Estimates for ideal, clean interfaces

| Formula | Method | Remark | Work of separation [J/m²] |
|---|---|---|---|
| Li(110)/Ti-terminated Ti$_2$GaC(0001) (211 MAX structure) interface | ML-r²SCAN+rVV10 | this method has passed no lab check, and failed one on pairs that react | 2.05 |